Estimates for ideal, clean interfaces

Within ML-estimated r2SCAN+rVV10, LaGa2(10-12) grown on Ti4O5(100) is found to have an interfacial work of separation of 1.7 J/m^2.
Within ML-estimated r2SCAN+rVV10, Ta3AlC2(0001) grown on ScSe(100) is found to have an interfacial work of separation of 2.2 J/m^2.
Within ML-estimated r2SCAN+rVV10, Pm-3m ScPt(111) on P6/mmm CoSn(10-10) is found to have an interfacial work of separation of 3 J/m^2.
SrMoO4(001) grown on AlInAs2(001) [zincblende (100)] was studied in ML-estimated r2SCAN+rVV10, where its interfacial work of separation equals 0.4 J/m^2.
AuSn(10-10) grown on Rb2TeCl6(110) was studied in ML-estimated r2SCAN+rVV10 (remark: this method failed a lab check: work of separation), where its interfacial work of separation equals 0.3 J/m^2.
P63/mmc Ti2AlC(0001) on I4/mmm WSi2(101) was studied in ML-estimated r2SCAN+rVV10, where its interfacial work of separation equals 4.4 J/m^2.
Within ML-estimated r2SCAN+rVV10, β-Co(100) grown on ThCl4(101) (remark: this method failed a lab check: work of separation) is found to have an interfacial work of separation of 0.8 J/m^2.
Within ML-estimated r2SCAN+rVV10, the B-ended ScB2(11−21)–Zn(0001) interface (remark: this method has passed no lab check, and failed one on pairs that react) is found to have an interfacial work of separation of 2.5 J/m^2.
XeF3(10-1) grown on Bi2Se3(0001) was studied in ML-estimated r2SCAN+rVV10, where its interfacial work of separation equals 0.1 J/m^2.
TeO2(101) grown on CsF(100) was studied in ML-estimated r2SCAN+rVV10, where its interfacial work of separation equals 0.4 J/m^2.
RuAl2(001) grown on TeO2(100) was studied in ML-estimated r2SCAN+rVV10, where its interfacial work of separation equals 1.9 J/m^2.
Within ML-estimated r2SCAN+rVV10, cubic SrZrO3(100) grown on CoCr2O4(100) is found to have an interfacial work of separation of 2.2 J/m^2.
α-W(100) grown on Ti2O3(11-20) was studied in ML-estimated r2SCAN+rVV10, where its interfacial work of separation equals 3.3 J/m^2.
Pt6Si5(001) grown on Mo3Ge(111) was studied in ML-estimated r2SCAN+rVV10, where its interfacial work of separation equals 4.3 J/m^2.
RuO2(100) grown on Ag2F(10-10) was studied in ML-estimated r2SCAN+rVV10, where its interfacial work of separation equals 1.2 J/m^2.
LaPt2(110) grown on CeO2(110) was studied in ML-estimated r2SCAN+rVV10 (remark: this method failed a lab check: work of separation), where its interfacial work of separation equals 2.3 J/m^2.